Machine-learning estimates for materials that may not exist (not simulated directly):

| Crystal | Space group | Theory | Result |
|---|---|---|---|
| SrAlZn2Ge | Imm2 | ML-DFT (r2SCAN) | Im ε_inter at ħω = 0.5 eV 15.7 |
| CsBiCl14 | C2/m | ML-r2SCAN+rVV10 shifted to the HSE06 gap | predicted absorption onset energy minus bandgap 0.102 eV |